Surrogate-model predictions (not simulated directly):

[ML-r2SCAN meta-GGA] NaAlH3ScAs2O10 (C2/c): Debye-averaged speed of sound = 4.0 km/s
[ML-r2SCAN+U] BaMnO2Br (Cmcm, orthorhombic): dE_g/dP = 3 meV/GPa
[ML-r2SCAN meta-GGA] Gd5Y3 (P4/mmm, tetragonal): product of electrical resistivity ρ and carrier mean free path λ = 29 ×10⁻¹⁶ Ω m²
[ML-r2SCAN meta-GGA] Rb5TlO4 (P4_2/nmc, tetragonal): volume per atom = 24 Å³ per atom
[ML-r2SCAN+rVV10] Fm-3m lead(110)/Pnnm platinum digermanide (010) stack, fit 2: shortest nearest-neighbor distance across the interface = 2.8 Å
[ML-r2SCAN meta-GGA] Y2Pd12Ge7 (P-3, trigonal): interband imaginary permittivity ε″ at 0.75 eV = 57
[ML-r2SCAN meta-GGA] Sr3MgTiSi2O10 (P-1), at 300 K: volumetric heat capacity at constant volume = 2.4 MJ/(m³ K)
[ML-HSE06 hybrid DFT] K2LaNpS4 (P2/m, monoclinic): predicted minimum direct band gap = 1.9 eV
[ML-r2SCAN meta-GGA] La8CuZn2 (Immm, orthorhombic): interband imaginary permittivity ε″ at 5 eV = 4.6
[ML-r2SCAN meta-GGA] V6Cr3Ru4Pt9 (Immm): reflectivity for light of wavelength 550 nm = 63 %
[ML-r2SCAN+rVV10 with HSE06 band edges] Cu2BeSiS4 (Pmn21), Fe on Be's site, in the growth that favours it most (remark: further charges may be stable): E_form at the VBM (q = -1) = 2.3 eV
[ML-HSE06 hybrid DFT] Li3NpO4 (Fmmm, orthorhombic): birefringence δ = 0.13
[ML-r2SCAN+U] MgNiO2(10-17) surface (R-3m, rhombohedral), from the bulk band edges: E_vac − E_CBM = 1.1 eV
[ML-r2SCAN meta-GGA] Na2GaF5 (P4/mmm, tetragonal): cohesive energy of the solid = 4.1 eV/atom
[ML-r2SCAN meta-GGA] Dy2Pd2Pb (P4/mbm, tetragonal): lowest plasma frequency ωp = 3.7 eV
[ML-r2SCAN meta-GGA] Mg2Ti2AgRh2Au (F-43m, cubic): unscreened Drude ħω_p = 4.1 eV